{"compound": "barium niobium copper oxide (BaNbCu₃O₁₀)", "space_group": "P2₁, no. 4", "method": "ML-r2SCAN meta-GGA", "shear modulus μ [GPa]": 33.6}
{"compound": "Pt₂InAl₂Sn intermetallic", "space_group": "P4/nmm, no. 129", "method": "ML-r2SCAN meta-GGA", "shear modulus μ [GPa]": 35.1}
{"compound": "yttrium scandium vanadium sulfide (YScV₂S₈)", "space_group": "I-4m2, no. 119", "method": "ML-r2SCAN+U", "shear modulus μ [GPa]": 25.9}
{"compound": "CeTiO3Br", "space_group": "C2/m", "method": "ML-r2SCAN+U+rVV10", "shear modulus μ [GPa]": 33.8}